Surrogate-model predictions

| Crystal | Method | Work of separation W$_{sep}$ [J/m²] |
|---|---|---|
| Al(110)/PtSb(10$\bar{1}$0) stack | ML-predicted r²SCAN+rVV10 | 1.74 |
| BaSnO$_{3}$(100)/Li$_{2}$Se(110) stack | ML-predicted r²SCAN+rVV10 | 1.34 |